Estimates, from a fitted model

Columns: ML-estimated band gap E_g [eV]; ML-estimated Debye temperature θ_D [K]; ML-estimated shear modulus G [GPa]; ML-estimated polycrystalline bulk modulus [gigapascals]; ML-estimated volume per atom [Å³]
Cs2ZrF4Br2: 4.98, 166, 10.0, 17, 25.7
BaAg2SnSb3O: 0.35, 183, 20.7, 49, 25.7
K2AgInCl6: 3.55, 185, 9.4, 26, 27.2
Cs2AgHoCl6 (Fm-3m, cubic): 5.25, 169, 11.3, 27, 30.4
IrI3: 1.47, 127, 13.0, 23, 32.2
AgBiTeO: 0.54, 176, 21.4, 67, 21.3
W18O48.85S0.15: 2.26, 386, 99, 160, 13.58
Rb0.85Cs0.15SmS2 (R-3m, rhombohedral): 3.60, 252, 26.1, 43, 28.8
Na2LiPS4: 3.65, 283, 11.5, 28, 20.8
TbBi3S6: 0.92, 211, 25.1, 50, 24.6
LaSbO4: 3.95, 384, 49.3, 110, 14.29
Cu3SiO2(PO4)2: 3.38, 485, 45.2, 80, 11.14
Ca2OsO4: 0.84, 376, 46.4, 130, 12.83
KSb(ZrSe3)2: 1.26, 181, 14.7, 25, 28.7
B3Cd0.32GdO10Zn3.68: 4.03, 438, 45.3, 130, 11.16
EuCr2Se4: 1.09, 240, 30.5, 64, 22.3
Gd2W3O12: 4.44, 295, 33.8, 73, 14.81
CsTl0.9Cl1.2Br1.8: 2.34, 113, 5.9, 13, 36.4
HfO1.8Te0.2: 2.98, 388, 77, 170, 13.33
RbLaCdTe3: 2.01, 139, 10.8, 19, 37.6
NaNd2TaO6: 4.46, 385, 59, 110, 13.56
Na2ZnGe2O6 (Cc, monoclinic): 4.27, 371, 27.1, 58, 13.54
LiIn(SnSe3)2: 1.71, 187, 14.0, 29, 26.7
Fe0.71Ni1.29P2S6: 1.45, 248, 20.4, 33, 19.15
Sr3In2(AsO4)4: 3.76, 366, 37.5, 78, 13.80
Ca2Mg2GeP4: 1.66, 400, 36.3, 58, 21.9
Nd6Re4O23: 2.53, 357, 53, 120, 13.30
CrCu(TaS3)2: 0.57, 278, 33.3, 69, 18.43
La8In2S15: 2.16, 283, 31.5, 71, 24.3
ZnTe2: 1.11, 210, 21.9, 47, 27.6
Y2ZnSi3O10: 6.55, 549, 60, 140, 12.23
Pb3V2Se8 (P213, cubic): 0.83, 150, 11.5, 30, 25.9